Crystal & Symmetry & Method & Result \\
\hline
Cs2SnS3 & C2/m & ML-r2SCAN and r2SCAN+rVV10 & static k value 7.3 \\
Pt (111) on a LiGaO$_{2}$ (100) (β-NaFeO2 type) substrate & - & ML-r2SCAN+rVV10 with HSE06 band edges & n-type Schottky barrier height 2.29 eV \\